a-SiAsSb (atomic ratio Si:As:Sb = 41:36:23) was studied in ML-r2SCAN+D3 (remark: a learned potential made the glass), where its formation energy equals -0.1 eV/atom. a-Al₂₁.₈Ge₁₂La₃.₈O₆₂.₄ was studied in ML-r2SCAN (remark: a learned potential made the glass), where its formation energy equals -2.9 eV/atom. a-Ti₂₂.₆Si₅.₈La₄.₁Y₁.₇O₆₅.₇ was studied in ML-r2SCAN (remark: a learned potential made the glass), where its formation energy equals -3.0 eV/atom. amorphous As60Mg40 oxide was studied in ML-r2SCAN (remark: a learned potential made the glass), where its formation energy equals -2.3 eV/atom. Within ML-r2SCAN+D3, a-GeSiAs (atomic ratio Ge:Si:As = 7:80:13) (remark: a learned potential made the glass) is found to have a formation energy of -0.4 eV/atom. Within ML-r2SCAN, amorphous Si58La42 oxide (remark: a learned potential made the glass) is found to have a formation energy of -3.3 eV/atom. Within ML-r2SCAN, amorphous Si86La7Mg7 oxynitride with 14% N (remark: a learned potential made the glass) is found to have a formation energy of -2.7 eV/atom. Within ML-r2SCAN, amorphous Si69Y17Ti14 oxide (remark: a learned potential made the glass) is found to have a formation energy of -3.1 eV/atom. Within ML-r2SCAN+D3, a-GeSiSbTe (atomic ratio Ge:Si:Sb:Te = 36:16:10:38) (remark: a learned potential made the glass) is found to have a formation energy of 0.1 eV/atom. Te-Sb-Si glass (14 at.% Sb and 13 at.% Si, balance Te) was studied in ML-r2SCAN+D3 (remark: a learned potential made the glass), where its formation energy equals 0.0 eV/atom. Within ML-r2SCAN, amorphous S62Ta28Y10 oxynitride with 11% N (remark: a learned potential made the glass) is found to have a formation energy of -2.3 eV/atom. Within ML-r2SCAN, a-Si₂₃.₉Y₆.₇Sc₄.₆O₆₄.₈ (remark: a learned potential made the glass) is found to have a formation energy of -3.2 eV/atom. Within ML-r2SCAN+D3, a-GeSiSbSe (atomic ratio Ge:Si:Sb:Se = 16:23:11:50) (remark: a learned potential made the glass) is found to have a formation energy of -0.2 eV/atom. Within ML-r2SCAN+D3, a-GaTe (atomic ratio Ga:Te = 35:65) (remark: a learned potential made the glass) is found to have a formation energy of -0.2 eV/atom. Within ML-r2SCAN+D3, amorphous Si18As10Te48Se24 (remark: a learned potential made the glass) is found to have a formation energy of -0.1 eV/atom. Within ML-r2SCAN+D3, a-GeAsSbSe (atomic ratio Ge:As:Sb:Se = 13:10:14:63) (remark: a learned potential made the glass) is found to have a formation energy of -0.1 eV/atom. a-GeSiS (atomic ratio Ge:Si:S = 24:24:52) was studied in ML-r2SCAN+D3 (remark: a learned potential made the glass), where its formation energy equals -0.4 eV/atom. Within ML-r2SCAN, amorphous Ta62Sc14Sb13Ti11 oxide (remark: a learned potential made the glass) is found to have a formation energy of -2.8 eV/atom. a-SnAsTeSe (atomic ratio Sn:As:Te:Se = 36:31:26:7) was studied in ML-r2SCAN+D3 (remark: a learned potential made the glass), where its formation energy equals 0.0 eV/atom. Within ML-r2SCAN, a-Mg–Ta–Sc–O–N (30 at.% Mg, 11 at.% Ta, 3.1 at.% Sc, 43.6 at.% O and 12.3 at.% N) (remark: a learned potential made the glass) is found to have a formation energy of -2.5 eV/atom. a-Al₁₉.₈La₈.₃Si₆.₇Mg₄.₈O₆₀.₄ was studied in ML-r2SCAN (remark: a learned potential made the glass), where its formation energy equals -3.2 eV/atom. a-BiSeS (atomic ratio Bi:Se:S = 21:11:68) was studied in ML-r2SCAN+D3 (remark: a learned potential made the glass), where its formation energy equals -0.1 eV/atom. amorphous Sb50Y50 oxide was studied in ML-r2SCAN (remark: a learned potential made the glass), where its formation energy equals -2.7 eV/atom. a-Si₂₂.₃Al₁₂Ti₁.₁O₆₄.₇ was studied in ML-r2SCAN (remark: a learned potential made the glass), where its formation energy equals -3.0 eV/atom.